Estimates, from a fitted model

# ML-estimated refractive index n; ML-estimated bandgap [eV]; ML-estimated formation enthalpy [eV/atom]
SeF2: 1.6 3.63 -1.39
Pb0.1656Ca0.3864Cd0.273Sr0.175F2: 1.5 6.63 -3.40
AsAg6S5Br: 2.6 1.39 -0.19
GaTmGe2O7: 1.8 5.23 -2.51
Zr5Na4Se12: 3.0 1.40 -1.52
SrGa4Se7: 2.5 2.75 -1.04
Ca3Nd6Cu6MoO21: 2.3 1.75 -2.60
BiMnYbSe2Br4: 2.5 1.58 -1.20
Cu4Cr5O10: 2.5 3.05 -1.81
TeAgF3: 1.8 3.16 -1.49
HfMgS3: 2.6 2.75 -1.76
Mg3(AlO3)2 (Pnnm): 1.7 7.77 -3.28
Yb5Nd3O12: 2.0 4.36 -3.76
Na2Mg2(SO4)3: 1.5 7.86 -2.16
LiClSO3: 1.5 7.30 -1.65
GeO: 2.5 1.97 -1.41
VSbF10 (P-1): 1.4 4.34 -2.51
N2Rb12CuCl4O2: 1.7 1.73 -1.23
SnH8Br6O2: 1.8 3.60 -0.75
Sr3As3BrO10: 1.7 4.68 -2.35
TiNiF6 (R-3): 1.6 3.95 -3.06
PbHO2: 2.3 2.22 -1.05
Gd2Rb7HO7: 1.7 3.69 -2.10
Se2H8TeCl6 (Fm-3m): 1.9 2.97 -0.45
ErH5C4SCl2O7: 1.7 4.30 -1.18
Cs2Ba2(SeO4)3: 1.6 4.90 -1.82
CuMnAsHS5: 2.7 1.63 -0.34
N2H8Cd2Se3O12: 1.7 4.71 -0.92
Cs2Ba2Cr3O12: 1.8 2.59 -2.33
NbRb3O4: 1.7 4.84 -2.40
BeH4ICl2N: 1.7 5.21 -0.87
Hg3O2F2: 2.1 2.69 -0.94